The following values are all machine-learning estimates of the named functional's results, rather than calculations or measurements. Some random noise has been added.

In estimated r2SCAN, the interface segregation energy (referenced to the dopant inside the semiconductor, negative if the best interface site attracts it) associated with Ga occupying one Si site at the Si(110) face beneath a layer of Mo$_{3}$Ge (remark: an idealized interface) is -0.8 eV.
For the segregation energy per atom (most stable interface position minus a position inside the semiconductor) for Te on the Si sublattice at the junction of a-Sc$_{0.9}$Al$_{0.1}$O$_{1.5}$ and Si(001) (remark: an idealized interface; a learned potential made the glass), the estimated r2SCAN value is -0.84 eV.
[estimated r2SCAN] The solute segregation energy (energy with the dopant at its preferred interface site less that with it in the semiconductor) for the N interstitial sitting between the IrGe film and the Si(111) surface (remark: an idealized interface) is -1.3 eV.
Based on estimated r2SCAN, the interface segregation energy for a single C interstitial located at the Ge(001)/a-PrYO$_{3}$ boundary (remark: an idealized interface; a learned potential made the glass) is estimated at about -1.8 eV.
Density functional theory with estimated r2SCAN puts the interface segregation energy (lowest-energy interface site minus semiconductor bulk site) for As on a host lattice site at the boundary between Ge(110) and a film of Hf$_{3}$Ge$_{2}$ (remark: an idealized interface) at -1.6 eV.
Result for a single Ru interstitial where ZrIr$_{2}$ meets SiGe(001) (remark: an idealized interface), estimated r2SCAN level, bulk-to-interface segregation energy: -2.5 eV.
For an extra Li atom between lattice sites at the buried interface of a-Mg$_{0.8}$Al$_{0.2}$O$_{1.1}$-covered Si(001) (remark: an idealized interface; a learned potential made the glass), the segregation energy (energy change on moving the dopant from inside the semiconductor to its most stable interface site) at the estimated r2SCAN level of theory is -1.6 eV.
For the F_i defect at the Si(111) face beneath a layer of YCu$_{2}$ (relaxed from COD 2310298) (remark: an idealized interface), the interface segregation energy expected from estimated r2SCAN is -2.38 eV.
Note that the estimated r2SCAN segregation energy (dopant energy at the best interface site minus that inside the semiconductor) for one In atom in place of a host Ge atom in the interfacial region of Ti$_{5}$Si$_{3}$/Ge(110) (remark: an idealized interface) is -0.6 eV.
Property: dopant segregation energy (positive if the dopant prefers the semiconductor interior to every interface site); system: C on a host lattice site at the interface of Mo$_{3}$Ge on Si(001) (remark: an idealized interface); estimated r2SCAN value: 0.25 eV.
Question: For the Na interstitial at the buried interface of a-Sc$_{0.9}$Hf$_{0.1}$O$_{1.55}$-covered Si(001) (remark: an idealized interface; a learned potential made the glass), what is the interfacial segregation energy in estimated r2SCAN? Answer: -3.31 eV.
For the solute segregation energy (energy with the dopant at its preferred interface site less that with it in the semiconductor) of C at an interstitial site where Sn meets Si(001) (remark: an idealized interface), estimated r2SCAN yields about -0.6 eV.
The estimated r2SCAN functional places the interface segregation energy (lowest-energy interface site minus semiconductor bulk site) for the Na interstitial at the interface that Si(001) forms with Bi (remark: an idealized interface) at -2.22 eV.
